Surrogate-model predictions for materials that may not exist (not first-principles results).

When MgCN3H6Br3 (space group C2/c, No. 15) is calculated with ML-r2SCAN+rVV10 and r2SCAN, the total IR intensity is 6545 km/mol.
When ZnGa2S2Se2 (space group C2) is calculated with ML-r2SCAN+rVV10 and r2SCAN, the total IR intensity is 1832 km/mol.
When LaCrMoO6 (space group P-31c, No. 163) is calculated with ML-r2SCAN+U and HSE06, the total IR intensity is 11582 km/mol.
When RbCdCl3 (space group P6122, No. 178) is calculated with ML-r2SCAN+rVV10 and HSE06, the total IR intensity is 614 km/mol.
We ran ML-r2SCAN+rVV10 and r2SCAN on Ra(OH)I (space group Pnma, No. 62) and found that its total IR intensity is 997 km/mol.
When MgPtO2 (space group P1, No. 1) is calculated with ML-r2SCAN+U and HSE06, the total IR intensity is 2348 km/mol.
When Nb2Tl2C2BrCl7 (space group P21, No. 4) is calculated with ML-r2SCAN+rVV10 and r2SCAN, the total IR intensity is 3428 km/mol.
When CaSc9ZrO15(BO3) (space group P63/m, No. 176) is calculated with ML-DFT (r2SCAN), the total IR intensity is 33009 km/mol.
When VCu3NO8 (space group P1, No. 1) is calculated with ML-r2SCAN+U and HSE06, the total IR intensity is 9665 km/mol.
We ran ML-r2SCAN+rVV10 and r2SCAN on TiOF2 (space group P21, No. 4) and found that its total IR intensity is 4361 km/mol.
When LaCeO2N (space group Pnma, No. 62) is calculated with ML-DFT (r2SCAN), the total IR intensity is 8150 km/mol.
When Sr3Si2As4 (space group C2/c, No. 15) is calculated with ML-r2SCAN+rVV10 and r2SCAN, the total IR intensity is 2651 km/mol.
We ran ML-DFT (r2SCAN) on RuSbSO2F6 (space group P21/c, No. 14) and found that its total IR intensity is 3475 km/mol.
When Na3ScSi2O7 (space group P63/mmc, No. 194) is calculated with ML-DFT (r2SCAN), the total IR intensity is 8999 km/mol.
We ran ML-DFT (r2SCAN) on Rb2Mg3O4 (space group C2/c) and found that its total IR intensity is 3963 km/mol.
When Rb4SBr2 (space group I4/mmm, No. 139) is calculated with ML-r2SCAN+rVV10 and r2SCAN, the total IR intensity is 604 km/mol.
When ZrSe2O8 (space group Pmn21, No. 31) is calculated with ML-DFT (r2SCAN), the total IR intensity is 10484 km/mol.
When B(OH)2Cl (space group P21/m, No. 11) is calculated with ML-r2SCAN+rVV10 and r2SCAN, the total IR intensity is 5755 km/mol.
When GeMo2O8 (space group P-31c, No. 163) is calculated with ML-r2SCAN+rVV10 and r2SCAN, the total IR intensity is 10806 km/mol.
We ran ML-r2SCAN+U+rVV10 and HSE06 on EuCl2 (space group C2/m) and found that its total IR intensity is 378 km/mol.
When NdYV2O8 (space group C2, No. 5) is calculated with ML-DFT (r2SCAN), the total IR intensity is 11578 km/mol.
We ran ML-r2SCAN+U and HSE06 on Al2TiO5 (space group P1, No. 1) and found that its total IR intensity is 8904 km/mol.
We ran ML-r2SCAN+rVV10 and PBEsol+U on La2MnTe4 (space group Fd-3m, No. 227) and found that its total IR intensity is 1495 km/mol.
We ran ML-DFT (r2SCAN) on CaLa2PtO5 (space group P4/mbm, No. 127) and found that its total IR intensity is 7484 km/mol.
We ran ML-r2SCAN+U+rVV10 and HSE06 on Pu2VCl8 (space group C2/m, No. 12) and found that its total IR intensity is 1841 km/mol.
When NaIn2MoF6 (space group Fm-3m, No. 225) is calculated with ML-r2SCAN+U and HSE06, the total IR intensity is 2825 km/mol.
When SnBrCl (space group Pnma) is calculated with ML-r2SCAN+rVV10 and r2SCAN, the total IR intensity is 772 km/mol.
We ran ML-DFT (r2SCAN) on Y8In11Ga7N26 (space group P-4m2, No. 115) and found that its total IR intensity is 29228 km/mol.
We ran ML-r2SCAN+rVV10 and r2SCAN on InSiSe3 (space group R-3) and found that its total IR intensity is 1301 km/mol.
We ran ML-r2SCAN+rVV10 and r2SCAN on Ba6Zn9Cu3P11 (space group P-1, No. 2) and found that its total IR intensity is 9689 km/mol.
We ran ML-DFT (r2SCAN) on CdNa2S2 (space group P-3m1, No. 164) and found that its total IR intensity is 1312 km/mol.
When SrNi2(PO4)2 (space group R-3, No. 148) is calculated with ML-r2SCAN+U and HSE06, the total IR intensity is 8172 km/mol.